{"formula": "In₀.₄₃₇₅Ga₀.₅₆₂₅As₀.₃₁₂₅P₀.₆₈₇₅–In₀.₂₅Ga₀.₇₅As heterointerface, (001) orientation, at the in-plane lattice constant of InP", "xc": "ML-HSE06 + SOC", "remark": "this method failed a lab check", "barrier height for electrons going from the first layer to the second layer [eV]": -0.30}
{"formula": "InAs/In0.25Al0.75As0.75P0.25 on InP(001)", "xc": "ML-HSE06 + SOC", "remark": "this method failed a lab check", "barrier height for electrons going from the first layer to the second layer [eV]": 0.88}
{"formula": "Hg₀.₆₂₅Zn₀.₃₇₅S–Zn₀.₆₈₇₅Cd₀.₃₁₂₅S₀.₃₇₅Se₀.₆₂₅ heterointerface, (001) orientation, at the in-plane lattice constant of ZnSe", "xc": "ML-HSE06 + SOC", "remark": "this method failed a lab check", "barrier height for electrons going from the first layer to the second layer [eV]": 0.98}
{"formula": "Al₀.₄₃₇₅Ga₀.₅₆₂₅N–AlSb heterointerface, (101̄0) orientation, at the in-plane lattice constant of GaN", "xc": "ML-HSE06 + SOC", "remark": "this method failed a lab check", "barrier height for electrons going from the first layer to the second layer [eV]": -0.44}